compound, symmetry, case, functional, remark, result
Mg2Ba2ClF7, P2_1/m, "(001)-oriented surface, from the bulk band edges", ML-HSE06, -, VBM depth below vacuum 8.1 eV
"orthorhombic KAs(001)/cubic KCl(100) heterojunction, fit 3", -, -, ML-r2SCAN+rVV10 with HSE06 band edges, -, VBM of KAs relative to KCl 4.7 eV
SnAu2La, Cmmm, -, ML-r²SCAN, -, unscreened plasma frequency 4.8 eV
InCu4Mn, F-43m, "neutral Mn vacancy, Mn-rich", ML-r²SCAN, -, E_form 1.0 eV
Ga0.1875Al0.8125As–Ge0.40625Si0.59375 heterointerface grown on Si0.84375Ge0.15625(001), -, -, ML-HSE06 + spin-orbit coupling, this method failed a lab check, CBM of Si0.59375Ge0.40625 relative to Al0.8125Ga0.1875As -0.1 eV
Pd(001)/Al2O3(11−20) (corundum structure) stack, -, -, ML-r2SCAN+rVV10 with HSE06 band edges, -, n-type Schottky barrier 3.8 eV
Pd2Si on a GaAs(100) substrate, -, -, ML-r²SCAN, -, interfacial energy σ 1.1 J/m^2
monolayer BiOCl on NiAl(110), -, -, ML-r2SCAN+rVV10 with HSE06 band edges, this method failed a lab check, n-type Schottky barrier 0.0 eV
Al0.8125Ga0.1875N/In0.25Al0.5Ga0.25N on Al0.625Ga0.375N(0001), -, -, ML-HSE06 + spin-orbit coupling, this method failed a lab check, VBM of Al0.8125Ga0.1875N relative to In0.25Al0.5Ga0.25N -0.6 eV
Pt5Rh4, I4/mmm, -, ML-r²SCAN, -, ρ(300 K) 10 μΩ·cm
"In2O3-MgO-GeO2 glass (40.9 mol% MgO and 7.6 mol% GeO2, balance In2O3)", -, -, ML-r2SCAN+rVV10, a learned potential made the glass, elastic modulus (E) 112 GPa
calcium metavanadate, C2/m, "Ta substitutional on vanadium, in the growth that favours it most", ML-r2SCAN with HSE06 band edges, further charges may be stable, formation energy with the Fermi level at midgap 1.1 eV
MnCr4Ga3Fe4Se17, C2, at 300 K, ML-r2SCAN+rVV10, -, κ_L (isotopically pure) 4 W/mK
La3Ge5, Fdd2, (021) surface, ML-r²SCAN, -, γ_surf 0.8 J/m^2
"Ga2O3-SiO2-SnO2 glass (30.4 mol% SnO2 and 26.6 mol% Ga2O3, balance SiO2)", -, -, ML-r²SCAN, a learned potential made the glass, static dielectric constant 9
YNiPdLi, F-43m, -, ML-r²SCAN, -, ρ(300 K) 13 μΩ·cm
SnPbAg2Se4, I-42m, Pb antisite on the Ag site, ML-HSE06, further charges may be stable, trap level E_t − E_v (+/0) 0.9 eV
"P-421m BaSe3(001) on 6H SiC(0001)A, fit 2", -, -, ML-r2SCAN+rVV10, this method failed a lab check, work of separation 2.4 J/m^2
BeZnSe2, I-42d, "(100)-oriented surface, from the bulk band edges", ML-r2SCAN+rVV10, -, VBM depth below vacuum 6.1 eV
Zn4Pd3Mg2, C2/m, -, ML-r²SCAN, -, unscreened plasma frequency 6.5 eV
BaP2Sb, Pmmn, -, ML-r2SCAN+rVV10, -, modulus of rigidity (G) 22 GPa
K4CP2S8, P-1, -, ML-r2SCAN and r2SCAN+rVV10, -, high-frequency dielectric constant 3.7
Sc3In on a BP(110) substrate, -, -, ML-r²SCAN, -, interfacial energy σ -0.7 J/m^2
Zr6CsSe8, P-3, -, ML-HSE06, -, estimated band gap E_g 0.0 eV
ordered Mg0.75Zn0.25O, P-43m, Li substitutional on Zn, ML-HSE06, further charges may be stable, trap level E_t − E_v (0/-) 1.1 eV
LiAtO2F2, Cmcm, -, ML-r²SCAN, -, conduction-band effective mass 1.2 m0
largely disordered Sc3Ir/amorphous SiO2 gate stack, -, -, ML-r²SCAN, a learned potential made the glass; this method failed a lab check, "effective gate work function φ_m,eff 3.3 eV"
SnMn5, Cmmm, (151)-oriented surface, ML-r²SCAN, -, γ_surf 1.3 J/m^2
ThGeTe3O, P-1, (001)-oriented surface, an ML model of the study of adsorption in HSE06+D4 (starting from r2SCAN+rVV10's structures), -, CO adsorption energy (HSE06+D4) -0.2 eV
Hg0.1875Cd0.8125S0.75Te0.25–Ga0.4375Al0.5625Sb heterointerface grown on InAs(001), -, -, ML-HSE06 + spin-orbit coupling, this method failed a lab check, CBM of Al0.5625Ga0.4375Sb relative to Hg0.1875Cd0.8125S0.75Te0.25 1.2 eV
Ge27S56Te17 glass, -, -, an ML model of a learned potential, -, mass density (ρ) 3.1 g/cm3
"In2O3-TiO2-B2O3-SiO2 glass (23.8 mol% In2O3, 23.8 mol% SiO2 and 16.1 mol% B2O3, balance TiO2)", -, -, ML-r2SCAN with HSE06's shift, a learned potential made the glass; this method failed a lab check, estimated Tauc gap 4.2 eV